Machine-learning estimates, not calculations

I4/mmm bismuth oxytelluride (103)/Cmcm strontium pyrotantalate (010) stack; surrogate r²SCAN+rVV10; work of separation 0.58 J/m²
platinum(111)/molybdenum monoboride (112) stack; surrogate r²SCAN+rVV10 (remark: this method has passed no lab check, and failed one on pairs that react); work of separation 4.34 J/m²
P$\bar{6}$m2 molybdenum monocarbide (11$\bar{2}$0)/R$\bar{3}$m boron(01$\bar{1}$2) stack; surrogate r²SCAN+rVV10 (remark: this method failed a lab check: work of separation); work of separation 4.45 J/m²
I4$_{1}$/amd lutetium phosphate (110)/Fm$\bar{3}$m rubidium selenide (111) stack; surrogate r²SCAN+rVV10; work of separation 0.4 J/m²